## Ir2Si on α-Ga2O3(0001)
ML-DFT (r2SCAN) results
interfacial energy: 0.9 J/m^2

## InGaAs2(001) contacted by V3Rh
ML-DFT (r2SCAN) results
interfacial energy: 0.9 J/m^2